Surrogate-model predictions for known or invented materials (not calculations):

We ran ML-HSE06 on the (0001) surface of CaZn2N2 in P-3m1 (from the bulk band edges) and found that its VBM depth below vacuum is 4.30 eV. We ran ML-HSE06 on the (011) surface of BHSi2O5 in Pnma (from the bulk band edges) and found that its VBM depth below vacuum is 9.35 eV. When Mg$_3$TcO$_2$(BO$_3$)$_2$(11-1) surface in C2/m (from the bulk band edges) is calculated with ML-HSE06, the VBM depth below vacuum is 6.70 eV. We ran ML-HSE06 on niobium(V) oxide(001) surface in C2/m (from the bulk band edges) and found that its VBM depth below vacuum is 9.38 eV. We ran ML-HSE06 on cadmium orthogermanate(100) surface in Pnma (from the bulk band edges) and found that its VBM depth below vacuum is 6.97 eV. When a (1-10)-oriented surface of triclinic Nb2GdK2RbO8 in No. 2 (from the bulk band edges) is calculated with ML-HSE06, the VBM depth below vacuum is 6.24 eV. We ran ML-HSE06 on the (100) surface of SnS in P213 (from the bulk band edges) and found that its VBM depth below vacuum is 5.27 eV. We ran ML-r²SCAN+rVV10 on the (001) surface of Ga2AsP in I-42d (from the bulk band edges) and found that its VBM depth below vacuum is 4.98 eV. We ran ML-r2SCAN on ScRhO$_3$(0001) surface in R-3 (from the bulk band edges) and found that its VBM depth below vacuum is 4.93 eV. We ran ML-HSE06 on Y$_2$W$_4$O$_{15}$(010) surface in P-1 (from the bulk band edges) and found that its VBM depth below vacuum is 9.24 eV. When Y$_2$Te$_2$S(101) surface in Immm (from the bulk band edges) is calculated with ML-r²SCAN+rVV10, the VBM depth below vacuum is 5.30 eV. We ran ML-r²SCAN+U on BaCoF$_6$(11-20) surface in R-3m (from the bulk band edges) and found that its VBM depth below vacuum is 9.22 eV. We ran ML-r²SCAN+rVV10 on ZnMnAl$_4$S$_8$(116) surface in P-4 (from the bulk band edges) and found that its VBM depth below vacuum is 7.10 eV. When MgHfO$_2$(10-10) surface in P6$_3$/mmc (from the bulk band edges) is calculated with ML-r2SCAN, the VBM depth below vacuum is 3.25 eV. When C$_5$H$_9$N$_2$O$_4$P(30-1) surface in P2$_1$ (from the bulk band edges) is calculated with ML-HSE06, the VBM depth below vacuum is 7.15 eV. We ran ML-HSE06 on Ba$_3$SnO$_5$(100) surface in P4/mmm (from the bulk band edges) and found that its VBM depth below vacuum is 3.62 eV.